Within ML-r2SCAN on a learned potential's paths, Ni diffusion via vacancies in Fe3Ni8 in P4/mmm, no. 123 (path: the easiest) is found to have a migration barrier of 1.3 eV.

Ba0.5Pb0.5SnO3/LaAl0.25Sc0.75O3 on BaSnO3(001) was studied in an ML model of a dielectric-dependent hybrid with spin–orbit coupling (remark: this method failed a lab check), where its band offset VBM(Ba0.5Pb0.5SnO3) − VBM(LaAl0.25Sc0.75O3) equals -0.1 eV.

Within ML-DFT-r2SCAN, an amorphous SiO2–HfO2 dielectric stack incorporating a layer of V–Sc–O with cation fractions of 50% V and 50% Sc (remark: a learned potential made the glass; this method failed a lab check; the HfO2 is largely crystalline) is found to have a threshold-voltage change (ΔVTH) of -0.16 V.

Within ML-RPBE, a Li3Pt3Si2(001) slab in P4mm, no. 99 is found to have a ΔE_S (RPBE) of -1.5 eV.

Y4Hf3Mg2Sn6Se6 in P1, no. 1 was studied in ML-DFT-r2SCAN, where its shear modulus of elasticity equals 41 GPa.

Within ML-r2SCAN with hybrid band edges, an a-Ge0.6Sn0.4O2/gallium nitride gate stack (remark: a learned potential made the glass; this method failed a lab check) is found to have a band offset CBM(Ge0.6Sn0.4O2) − CBM(GaN) of -0.4 eV.

Within ML-HSE06 on a learned potential's paths, Sr_i migration in Sr2Sn in Fm-3m, no. 225 (ion charge: 2, path: the easiest) is found to have a migration barrier of 0.6 eV.

Within ML-DFT-r2SCAN, Dy2Cu2In in P4/mbm, no. 127 is found to have an electron-phonon resistivity at 300 K of 43 micro-ohm cm.

Within ML-r2SCAN+rVV10 with HSE06 band edges, a monoclinic tantalum diarsenide (20-1) contact on rhombohedral LaCuO2 (01-12) (remark: this method failed a lab check) is found to have an electron Schottky barrier of 1.9 eV.

TlAsPRh2 in Amm2, no. 38 was studied in ML-DFT-r2SCAN, where its estimated VBM–CBM gap equals 0.0 eV.

Within ML-DFT-r2SCAN, a Zr5RhSb3(0001) slab in P63/mcm, no. 193 is found to have a surface energy per unit area of 1.3 J/m².

C10H10AgBrN4O4S in P21212 was studied in ML-r2SCAN+rVV10, where its E_form equals -0.2 eV/atom.